Estimated by a model fitted to DFT

{"compound": "film of V3B4(110) [Immm] on NbAs(101) [I4_1md]", "method": "estimated r²SCAN+rVV10", "work of separation [J/m²]": 3.26}
{"compound": "film of CoSi2(111) [Fm-3m] on Er(0001) [P6_3/mmc]", "method": "estimated r²SCAN+rVV10", "work of separation [J/m²]": 4.19}
{"compound": "C2/m Sr2Ru3O10(100) on P-3m1 ZrS2(0001)", "method": "estimated r²SCAN+rVV10", "remark": "this method failed a lab check: work of separation", "work of separation [J/m²]": 0.39}
{"compound": "film of RbTmO2(10-14) [R-3m] on SrMoO4(112) [I4_1/a]", "method": "estimated r²SCAN+rVV10", "work of separation [J/m²]": 0.79}
{"compound": "Pnma ZrGe(110) on Cmcm NbB(001)", "method": "estimated r²SCAN+rVV10", "work of separation [J/m²]": 3.65}
{"compound": "film of W(110) [Pm-3n] on Ni3Si(110) [Pm-3m]", "method": "estimated r²SCAN+rVV10", "work of separation [J/m²]": 6.1}
{"compound": "film of ZrTe2(0001) [P-3m1] on W(111) [Im-3m]", "method": "estimated r²SCAN+rVV10", "work of separation [J/m²]": 1.79}
{"compound": "film of PdHg(101) [P4/mmm] on TiN(100) [Fm-3m]", "method": "estimated r²SCAN+rVV10", "work of separation [J/m²]": 1.5}